Properties predicted by machine learning (not simulated directly).

With ML-r²SCAN with HSE06's shift, we obtain for glassy Hf0.58Sr0.31Al0.11O1.635 (remark: a learned potential made the glass; this method failed a lab check) an estimated optical band gap (Tauc) of 5.54 eV.
With ML-r²SCAN with HSE06's shift, we obtain for amorphous Ti74La26 oxide (remark: a learned potential made the glass; this method failed a lab check) an estimated optical band gap (Tauc) of 4.23 eV.
With ML-r²SCAN with HSE06's shift, we obtain for glassy Zr0.34Al0.32Bi0.21Nb0.13O1.8 (remark: a learned potential made the glass; this method failed a lab check) an estimated optical band gap (Tauc) of 4.09 eV.
Calculations on glassy AlTaSiOxNy (Al:Ta:Si = 56:23:21, O:N = 86:14) with ML-r²SCAN with HSE06's shift (remark: a learned potential made the glass; this method failed a lab check) yield an estimated optical band gap (Tauc) of 4.44 eV.
Calculations on glassy HfSrOxNy (Hf:Sr = 82:18, O:N = 84:16) with ML-r²SCAN with HSE06's shift (remark: a learned potential made the glass; this method failed a lab check) yield an estimated optical band gap (Tauc) of 4.10 eV.
With ML-r²SCAN with HSE06's shift, we obtain for glassy As11Se47Te42 (remark: a learned potential made the glass; this method failed a lab check) an estimated optical band gap (Tauc) of 0.82 eV.
Calculations on glassy Ag44Sb11Se45 with ML-r²SCAN with HSE06's shift (remark: a learned potential made the glass; this method failed a lab check) yield an estimated optical band gap (Tauc) of 1.06 eV.
With ML-r²SCAN with HSE06's shift, we obtain for glassy SiAlCaOxNy (Si:Al:Ca = 48:33:19, O:N = 72:28) (remark: a learned potential made the glass; this method failed a lab check) an estimated optical band gap (Tauc) of 5.37 eV.
Calculations on glassy Hf0.66Ti0.34O2 with ML-r²SCAN with HSE06's shift (remark: a learned potential made the glass; this method failed a lab check) yield an estimated optical band gap (Tauc) of 4.27 eV.
With ML-r²SCAN with HSE06's shift, we obtain for amorphous Y42Zr29Hf29 oxide (remark: a learned potential made the glass; this method failed a lab check) an estimated optical band gap (Tauc) of 5.31 eV.
Calculations on glassy Ge48S13Se10Te29 with ML-r²SCAN with HSE06's shift (remark: a learned potential made the glass; this method failed a lab check) yield an estimated optical band gap (Tauc) of 0.52 eV.
Calculations on glassy SiAlOxNy (Si:Al = 54:46, O:N = 36:64) with ML-r²SCAN with HSE06's shift (remark: a learned potential made the glass; this method failed a lab check) yield an estimated optical band gap (Tauc) of 4.81 eV.